At the ML model of a dielectric-dependent hybrid with spin–orbit coupling level, LaScO$_3$/LaLuO$_3$, strained to LaScO$_3$ (001) (remark: this method failed a lab check) shows an electron barrier from the first layer into the second of 0.78 eV. At the ML-RPBE level, the (100) facet of Y$_3$Cu$_2$In$_3$ intermetallic (space group P$\bar{4}$3m) shows an adsorption energy of O by RPBE of -2.54 eV. At the ML-r2SCAN+rVV10 level, Hf$_6$Tl$_2$Cu$_6$Se$_7$O$_9$ (space group Ama2) shows a predicted band gap of 1.11 eV. At the ML-r2SCAN+rVV10 with HSE06 band edges level, a missing O atom (v$_{\mathrm{O}}$) in Ba$_4$As$_2$O (space group I4/mmm) (in the growth that favours it most) (remark: further charges may be stable) shows a formation energy with Fermi level in mid gap of -0.26 eV. At the ML-r2SCAN+rVV10 with HSE06 band edges level, Cu (111)/SrMoO$_4$ (112) shows an electron barrier of 1.09 eV. According to ML-r2SCAN+rVV10, double-layer VOF$_3$ (remark: this method failed a lab check) has a work of separation of 0.230 J/m². According to an ML model of a dielectric-dependent hybrid with spin–orbit coupling, β-Al$_{0.25}$In$_{0.5}$Ga$_{1.25}$O$_3$/β-Al$_{1.25}$In$_{0.25}$Ga$_{0.5}$O$_3$, strained to β-Al$_{0.25}$In$_{0.25}$Ga$_{1.5}$O$_3$ (010) (remark: this method failed a lab check) has a hole barrier from the first layer into the second of 0.26 eV. At the ML-r2SCAN+rVV10 level, amorphous Ge$_{14}$S$_{68}$Se$_{18}$ (remark: a learned potential made the glass) shows a Young's modulus of 10.8 GPa. At the ML-r2SCAN meta-GGA level, Fe$_6$IrPt intermetallic (space group P4/mmm) shows a plasma frequency of 5.32 eV. According to ML-r2SCAN with HSE06 band edges, a Zr$_2$Cu/β-Ga$_2$O$_3$ (100) Schottky junction (remark: this method failed a lab check) has an electron barrier of 0.10 eV. According to ML-r2SCAN meta-GGA, K$_2$Li$_5$F (potassium lithium fluoride) (space group P$\bar{3}$m1) has a phonon-limited resistivity at 300 K of 10.7 μΩ cm. At the ML-HSE06 with spin–orbit coupling level, GaAsP (68.75% P)/GaAsSb (18.75% Sb), strained to MgS$_{0.5625}$Se$_{0.4375}$ (001) (remark: this method failed a lab check) shows an electron barrier from the first layer into the second of -0.20 eV.